Surrogate-model predictions

2H-MoS2 in P63/mmc, Br on S's site next to interstitial Cu by ML-estimated HSE06 hybrid DFT -> binding energy (positive if they attract) (Fermi level at mid-gap) -0.44 eV